Calculated results with some random noise added

[approximate HSE06] 4H-SiC, Si on C's site next to interstitial O: +2/0 level below the conduction band minimum = 1.94 eV
[approximate HSE06] monoclinic HfO2, Mg on Hf's site next to Y on Hf's site (remark: the host may rearrange around Mg_Hf–Y_Hf(+2); the host may rearrange around Mg_Hf–Y_Hf(+1)): depth of the +2/+1 level below the CBM = 5.57 eV